Machine-learning estimates, not calculations

{"formula": "diamond cubic Si", "case": "Cl on Si's site next to interstitial O", "xc": "ML-estimated HSE06", "remark": "shallow levels aren't counted", "+3/+2 level below the conduction band minimum [eV]": 0.97}
{"formula": "bulk 2H-WSe2", "case": "S replacing a Se atom paired with interstitial Cl", "xc": "estimated HSE06", "remark": "shallow levels aren't counted", "energy of the +1/0 transition below the conduction band bottom [eV]": 0.36}